compound  space group  method  non-SOC r2SCAN band gap [eV]
Cs4NaH3F2  Immm  ML-DFT-r2SCAN  3.34
RbNaLu3Cl11  Cmcm  ML-DFT-r2SCAN  5.00
SrNaBrF2  P21/m  ML-DFT-r2SCAN  5.40
C8H9NO4Ge  P21/m  ML-DFT-r2SCAN  3.62
BrInCl4  I-4  ML-DFT-r2SCAN  2.57
CsCdInF6  Imma  ML-DFT-r2SCAN  4.08
SrS6  Pbca  ML-DFT-r2SCAN  1.67
SrAlSbO5  C2/c  ML-DFT-r2SCAN  3.65
WMo2Se2S4  P-6m2  ML-DFT-r2SCAN  0.77
MgBeSi2Sb4  I-4  ML-DFT-r2SCAN  0.83
AlTlMo3Pd2O14  Pnma  ML-DFT-r2SCAN  1.75
RbS2Mg2  C2/m  ML-DFT-r2SCAN  1.61
CsK7H16S8N8O24  P2_1/c  ML-DFT-r2SCAN  5.59
RbLaS2  P63/mmc  ML-DFT-r2SCAN  3.01
C4Na8F4MoN2O4Zn  P3_121  ML-DFT-r2SCAN  2.15
K2In3CuSnSe10  P4/mmm  ML-DFT-r2SCAN  0.81
RbNbOI2Cl2  C2  ML-DFT-r2SCAN  1.32
MgZnTe2  Pmn2_1  ML-DFT-r2SCAN  2.28
Si3H5N4AgO6  P2_1/c  ML-DFT-r2SCAN  3.52
Sr3Al2As4  C2/c  ML-DFT-r2SCAN  1.50
YScTe2Se2  P2/c  ML-DFT-r2SCAN  0.53
C9Na13Br2N3O  P-1  ML-DFT-r2SCAN  1.53
LaFeSn2As4O13  Cm  ML-DFT-r2SCAN  1.53
Rb3Li10V3In4Se6S14  Pm  ML-DFT-r2SCAN  1.24
C4H14Ga2N2As5  C2/c  ML-DFT-r2SCAN  1.86
Li2TiMoO6  R3  ML-DFT-r2SCAN  3.12
NaZnScTe3  C2/c  ML-DFT-r2SCAN  1.05
Si9H7NO4Ca  C2/c  ML-DFT-r2SCAN  2.76
La2Cu3H24C9NO18  P-1  ML-DFT-r2SCAN  1.63
K4CdF6  R-3c  ML-DFT-r2SCAN  5.52
Tl2ZrMo3O12  C2  ML-DFT-r2SCAN  3.53
K2NiAgH6  P-3m1  ML-DFT-r2SCAN  0.68